# Machine-learning estimates for possibly hypothetical materials (not simulated directly)

With ML-r2SCAN, we obtain for tetragonal MgMnRhIr (P4mm) a daylight through a 10 nm film of 23.2 %.

With ML-r2SCAN, we obtain for K3W5O15 (P4/mbm) a daylight through a 10 nm film of 97 %.

Calculations on triclinic CaTaCr4 (P1) with ML-r2SCAN yield a daylight through a 10 nm film of 19.3 %.

Calculations on monoclinic Y2ZnSi2 (C2/m) with ML-r2SCAN yield a daylight through a 10 nm film of 26.4 %.